Estimates from a network trained on simulations for materials that may not exist (not calculations):

With ML-r2SCAN and HSE06, we obtain for TlCu(SO4)F in C2/c, No. 15 an electronic permittivity of 3.04.

Calculations on WSiO4 in Cc, No. 9 with ML-hybrid DFT (HSE06) yield an electronic permittivity of 4.83.

Calculations on RbTaS5 in P-1, No. 2 with ML-r2SCANh yield an electronic permittivity of 4.84.

Calculations on CdIn2PbP4 in I-4, No. 82 with ML-hybrid DFT (HSE06) yield an electronic permittivity of 11.8.

Calculations on MnSn2NbO8 in Cmmm, No. 65 with ML-hybrid DFT (HSE06) yield an electronic permittivity of 4.68.

Calculations on YbBi2O4Br in P4/mmm, No. 123 with ML-hybrid DFT (HSE06) yield an electronic permittivity of 5.01.

Calculations on titanium disulfide in R-3m, No. 166 with ML-r2SCAN and r2SCAN+rVV10 yield an electronic permittivity of 13.6.

Calculations on Ti2ZrSnO8 in C2/c, No. 15 with ML-DFT (r2SCAN) yield an electronic permittivity by r2SCAN of 5.35.

Calculations on LiSiO(OH)3 in Pc, No. 7 with ML-DFT (r2SCAN) yield an electronic permittivity by r2SCAN of 2.31.

With ML-r2SCAN and r2SCAN+rVV10, we obtain for AsSe3 in Cm, No. 8 an electronic permittivity of 6.92.

Calculations on Mg2Si2SbP3 in C2, No. 5 with ML-DFT (r2SCAN) yield an electronic permittivity by r2SCAN of 8.7.

With ML-PBEsol+U, we obtain for CuOsF6 in P-1, No. 2 an electronic permittivity of 3.39.

Calculations on GaAlTe2 in P-6m2, No. 187 with ML-hybrid DFT (HSE06) yield an electronic permittivity of 7.55.

With ML-DFT (r2SCAN), we obtain for Ag4Sr2TiNbO7N in Pc, No. 7 an electronic permittivity by r2SCAN of 5.25.

Calculations on Cs3HfF7 in R3m with ML-DFT (r2SCAN) yield an electronic permittivity by r2SCAN of 2.17.

Calculations on Ra3Ru3WO15 in P2/c, No. 13 with ML-hybrid DFT (HSE06) yield an electronic permittivity of 4.08.

With ML-DFT (r2SCAN), we obtain for Hg3Pt2Pb2S5 in P3, No. 143 an electronic permittivity of 13.2.

Calculations on La2Sn2Ge2Pb4O15 in Fm-3m, No. 225 with ML-DFT (r2SCAN) yield an electronic permittivity by r2SCAN of 5.38.

With ML-r2SCAN+U and HSE06, we obtain for Sr3V2Se3S4 in P63, No. 173 an electronic permittivity of 5.92.

Calculations on Ga2Ge2O7 in P21/c, No. 14 with ML-DFT (r2SCAN) yield an electronic permittivity by r2SCAN of 3.37.

With ML-hybrid DFT (HSE06), we obtain for SrCaBeSbP in C2/m, No. 12 an electronic permittivity of 8.5.

Calculations on BaMoO3F2 in P21 with ML-DFT (r2SCAN) yield an electronic permittivity of 3.17.

Calculations on BaAl12O19 in P63mc with ML-DFT (r2SCAN) yield an electronic permittivity of 3.14.

Calculations on C6H12MnN8O4 in P-1, No. 2 with ML-hybrid DFT (HSE06) yield an electronic permittivity of 2.74.

With ML-r2SCAN and r2SCAN+rVV10, we obtain for Li6SiSe6O23 in Pba2, No. 32 an electronic permittivity of 2.71.

Calculations on VNaCl6 in R-3, No. 148 with ML-DFT (r2SCAN) yield an electronic permittivity of 6.14.

Calculations on K2Ni3H34C21O2 in P4/nbm, No. 125 with ML-DFT (r2SCAN) yield an electronic permittivity of 2.92.

Calculations on Sr3As4Te3 in P2/c, No. 13 with ML-hybrid DFT (HSE06) yield an electronic permittivity of 8.8.

Calculations on C8H12O4 in P-1, No. 2 with ML-DFT (r2SCAN) yield an electronic permittivity of 2.60.

With ML-DFT (r2SCAN), we obtain for SrLa4Si3O13 in P-6, No. 174 an electronic permittivity by r2SCAN of 3.52.

Calculations on Sr2HgO2At2 in C2/m, No. 12 with ML-hybrid DFT (HSE06) yield an electronic permittivity of 4.46.

Calculations on NaNiHP2O7 in P-1, No. 2 with ML-hybrid DFT (HSE06) yield an electronic permittivity of 2.63.